Estimated by a model fitted to DFT

- monoclinic HfO2 in P21/c, nearest-neighbour pair of interstitial Cr and Re on the Hf sublattice: ML-HSE06 (remark: shallow levels aren't counted) transition level above valence band (+3/+2) 2.56 eV
- 4H-SiC in P63mc, complex of one N atom in an interstitial position and Ga on the Si sublattice at nearest-neighbour separation: ML-HSE06 energy released by the reaction Ga_Si(0) + N_i(+1) → Ga_Si–N_i(+1) 1.15 eV